Estimates, from a fitted model

compound | ML-estimated electron effective mass [m₀]
Y₂Br₅ is 1.54
LiAlS2 [I-42d] is 0.475
SrKSb is 0.252
InZn₃LaO₆ is 0.304
MgGeSbCl₃ is 0.64
LiSi₅BO₁₂ is 0.58
Na10Li2In3AsP6 is 0.178
Zn₀.₉Cd₀.₁S is 0.218
DyTeBr is 0.72
Al2CdSn2S8 is 0.398
ZnCl is 0.52
SnTeS₄ is 0.50
TlHoS₂ is 0.88
In₀.₅₂Ga₀.₄₈P is 0.104
K3AlZnAs4Sn is 0.234
Mg3BAs3 is 0.457
ReTe2Bi2Cl6 is 1.59
Ag₇PO₆ is 0.62
Al₂Fe₂.₉₁Co₀.₀₉Si₃ is 2.65
Se4P3 is 1.00
In2O2.88Rh0.12 is 0.214
Zn₀.₉Ni₀.₁Se is 0.319
CdH3AsO5 is 0.447
InFeCa3O6 is 5.7
Pb0.96Sn0.04Se is 0.0484
Zn₀.₆Cd₀.₄Cr₂Se₄ is 0.254
CSe is 1.17
Al5AgS8 is 0.54
Ag₂₁Sc₂P₃Se₂₁ is 0.225
TlO₀.₃₂Se₀.₆₈ is 0.285
Zn₂Ge is 0.140
Cu₃BiInO₆ is 2.92